ML-hybrid DFT (HSE06) gives 62.1SiO2–29.7Y2O3–8.3La2O3 glass (mol%) (remark: a learned potential made the glass) a predicted energy gap including band tails of 5.68 eV. ML-r2SCAN+rVV10 predicts that monoclinic CeLi2Rb2O4 (space group C2/m) has a hole effective mass m_h* of 5.1 m_e. ML-r2SCAN+rVV10 predicts that monoclinic CdSb2S3Br2 (space group C2/m) has a hole effective mass m_h* of 1.22 m_e. ML-r2SCAN+rVV10 predicts that Zr2InN(0001) deposited on La2Zr2O7(110) (remark: this method failed a lab check) has a separation work of 1.33 J/m2. an ML model of a dielectric-dependent hybrid with spin–orbit coupling gives the interface of SrZrxHf1−xO3 (x = 0.75) with PbHfO3, coherently strained to (001)-oriented SrHfO3 (remark: this method failed a lab check) a valence-band edge of SrZr0.75Hf0.25O3 above that of PbHfO3 of -1.29 eV. ML-r2SCAN+rVV10 predicts that monoclinic C6H8N2S4 (space group P2_1/c) has a predicted E_gap of 2.77 eV. an ML model of the study of a defect (r2SCAN+rVV10, against HSE06's band edges) predicts that interstitial H in GaAl3Sb2As2 (space group C2) (remark: further charges may be stable) has a defect formation energy for a midgap Fermi level, minimized over the allowed atomic chemical potentials of 1.59 eV. ML-DFT (r2SCAN) predicts that BaCaI2Cl2F16 (space group P1) has a r2SCAN electronic dielectric constant of 2.39. ML-r2SCAN+rVV10 predicts that amorphous Ni76H24 at 2.099 g/cm³ (remark: a learned potential made the glass) has an E-modulus of 129 GPa. ML-DFT (r2SCAN) predicts that a neutral sulfur vacancy defect in cubic Al6Ca4S12Te (space group I-43m) (S-rich limit) has a formation enthalpy of 3.85 eV. ML-hybrid DFT (HSE06) predicts that monoclinic AsPO5 (space group C2/c) has a high-frequency dielectric constant ε_∞ of 3.09. ML-DFT (r2SCAN) gives triclinic Ag4TaGeSe4S (space group P-1) (remark: without LO-TO splitting) a highest optical phonon frequency at Γ of 371 cm^-1.